| formula | functional | vertical distance across the interface [Å] |
|---|---|---|
| Ag(001) on SrMoO4(001) (scheelite structure) | ML-r2SCAN+rVV10 | 2.36 |